Estimates, from a fitted model

# ML-estimated band gap [electron volts]; ML-estimated thermal conductivity κ [W m⁻¹ K⁻¹]
RbInSn₂O₆, 3.35, 4.97
KGeEuO₄, 3.31, 3.77
NaAlO₁.₆Se₀.₄, 4.20, 2.65
ScFeS₃, 0.97, 2.61
YbSi3PO10, 4.39, 4.81
In₄GeTe₇, 0.95, 0.68
YNiO₂, 1.48, 6.3
Cd₀.₇Zn₀.₃S, 2.68, 5.6
Tl₂Hg₃O₄, 2.02, 1.25
Rb2Ta4O11, 3.91, 2.25
InHg4As1.94Br4.06, 1.91, 0.382
KSbS₁.₂₅Se₀.₇₅, 1.66, 0.99
BaLi2GeSe3.76S0.24 (I-42m), 2.51, 1.33
Er0.95La0.05CrO3 (Pnma), 3.25, 3.67
Zn2NCl0.5Br0.5, 3.18, 3.35
Yb6CrS12 (R-3), 1.45, 1.34
ZrTe0.4Se1.6, 0.65, 3.21
CsBiP₂S₆, 2.31, 0.71
Pt₂VO₃(PO₄), 2.09, 5.6
Al₀.₆₈B₀.₃₂N, 5.95, 20.9
N₄As, 3.92, 7.2
PrHSeS₅, 2.24, 1.02
Li₁₄Cr₃SeN₉, 1.89, 4.75
Cs₄ZnSb₂Cl₁₂, 3.02, 0.345
SnF3.88Cl0.12, 5.66, 3.21
Nd₃NbBi₇Cl₃O₁₆, 2.57, 1.07
CsC9.4Ni0.6, 2.07, 29.6
SmSr₂NbO₆, 3.86, 1.96
Rb₂Ce₂SnSe₄S, 1.76, 0.75
C₂P₇Cl, 2.07, 5.6
Co2.7Ni0.3O4 (Fd-3m), 1.36, 7.9
RbI₀.₇₅Br₀.₂₅, 5.86, 1.60